Surrogate-model predictions

Task: estimate the estimated r2SCAN+rVV10 result for a SrMg(100)/PdSi(011) stack.
Answer: work of separation (WoS) 2.4 J/m2

Q: What does estimated r2SCAN+rVV10 give for Fm-3m Ag(111) on P4/mbm Ta3B2(110)?
A: The work of separation (WoS) is 2.9 J/m2.

Q: What does estimated r2SCAN+rVV10 give for a TaRu(110)/Sr(0001) stack?
A: The work of separation (WoS) is 2.1 J/m2.

Task: estimate the estimated r2SCAN+rVV10 result for a RhSi(100)/CdTe(100) stack (remark: this method failed a lab check: work of separation).
Answer: work of separation (WoS) 1 J/m2

Task: estimate the estimated r2SCAN+rVV10 result for an YbIn(110)/LaPb3(100) stack.
Answer: work of separation (WoS) 1.4 J/m2

Task: estimate the estimated r2SCAN+rVV10 result for P63/mmc Ti(0001) on P4/nmm AgLaOS(001) (remark: this method failed a lab check: work of separation).
Answer: work of separation (WoS) 2.5 J/m2

Task: estimate the estimated r2SCAN+rVV10 result for an YIr2(100)/LaPd3(100) stack.
Answer: work of separation (WoS) 3.6 J/m2

Task: estimate the estimated r2SCAN+rVV10 result for the La(001)/ZrSi(210) interface (remark: this method has passed no lab check, and failed one on pairs that react).
Answer: interfacial cleavage energy 2.3 J/m2

Q: What does estimated r2SCAN+rVV10 give for a cubic GeTe(110)/LaOBr(001) stack?
A: The work of separation (WoS) is 0.3 J/m2.

Task: estimate the estimated r2SCAN+rVV10 result for a MoP(10-11)/YGa2(0001) stack.
Answer: work of separation (WoS) 3 J/m2

Task: estimate the estimated r2SCAN+rVV10 result for the La(111)/Li3PO4(110) interface (remark: this method failed a lab check: a work of adhesion's change between two substrates).
Answer: interfacial cleavage energy 0.7 J/m2

Q: What does estimated r2SCAN+rVV10 give for a V(110)/LuIr2(110) stack?
A: The work of separation (WoS) is 5.4 J/m2.

Q: What does estimated r2SCAN+rVV10 give for Fd-3m LaRh2(100) on P63/mmc Ru(10-10)?
A: The work of separation (WoS) is 4 J/m2.

Task: estimate the estimated r2SCAN+rVV10 result for an YB2(11-20)/Bi2S3(100) stack (remark: this method failed a lab check: work of separation).
Answer: work of separation (WoS) 2.3 J/m2

Task: estimate the estimated r2SCAN+rVV10 result for P63/mmc Be(0001) on Cmce Ga(001).
Answer: work of separation (WoS) 1.9 J/m2

Q: What does estimated r2SCAN+rVV10 give for a Ti5Si3(10-10)/NaN3(01-12) stack (remark: this method failed a lab check: work of separation)?
A: The work of separation (WoS) is 1.3 J/m2.

Task: estimate the estimated r2SCAN+rVV10 result for I4/mmm Pt2Si(101) on Fd-3m HfW2(111).
Answer: work of separation (WoS) 4.4 J/m2

Task: estimate the estimated r2SCAN+rVV10 result for a TaN(10-10) [P-62m]/NiAl(110) stack.
Answer: work of separation (WoS) 3.2 J/m2

Q: What does estimated r2SCAN+rVV10 give for Pnma PdGe(011) on P4/mbm YB4(100)?
A: The work of separation (WoS) is 2.2 J/m2.

Q: What does estimated r2SCAN+rVV10 give for the Ce(001)/NaCl(001) interface (remark: this method failed a lab check: a work of adhesion's change between two substrates)?
A: The interfacial cleavage energy is 0.4 J/m2.

Task: estimate the estimated r2SCAN+rVV10 result for a MgB2(10-11)/SrTe(100) stack (remark: this method failed a lab check: work of separation).
Answer: work of separation (WoS) 0.6 J/m2

Task: estimate the estimated r2SCAN+rVV10 result for Im-3m Na(100) on C2/m CuAl(11-2).
Answer: work of separation (WoS) 1.2 J/m2

Task: estimate the estimated r2SCAN+rVV10 result for Pm-3m Ni3Si(110) on I-43d Cu15Si4(110).
Answer: work of separation (WoS) 4.3 J/m2

Q: What does estimated r2SCAN+rVV10 give for R3m NiS(11-20) on Fd-3m Si(100) (remark: this method failed a lab check: work of separation)?
A: The work of separation (WoS) is 1.7 J/m2.

Task: estimate the estimated r2SCAN+rVV10 result for a SrHg(110)/Ti3AlN(110) stack.
Answer: work of separation (WoS) 2.2 J/m2

Task: estimate the estimated r2SCAN+rVV10 result for the Sn(100)/Hf-terminated SrHfO3(010) interface (remark: this method failed a lab check: a work of adhesion's change between two substrates).
Answer: interfacial cleavage energy 0.7 J/m2

Task: estimate the estimated r2SCAN+rVV10 result for a TaTe2(20-1)/NaF(100) stack (remark: this method failed a lab check: work of separation).
Answer: work of separation (WoS) 0.2 J/m2

Q: What does estimated r2SCAN+rVV10 give for a Zn2SnO4(010) [spinel (110)]/BeS(110) stack?
A: The work of separation (WoS) is 1.6 J/m2.

Task: estimate the estimated r2SCAN+rVV10 result for a KLuS2(0001)/SrIn2P2(0001) stack.
Answer: work of separation (WoS) 0.3 J/m2

Q: What does estimated r2SCAN+rVV10 give for a cubic TaN(100)/MnSb(10-11) stack?
A: The work of separation (WoS) is 1.9 J/m2.

Q: What does estimated r2SCAN+rVV10 give for a Nb3B4(001)/Na(100) stack?
A: The work of separation (WoS) is 1.2 J/m2.

Q: What does estimated r2SCAN+rVV10 give for an As2O5(100)/SrS(100) stack?
A: The work of separation (WoS) is 1.4 J/m2.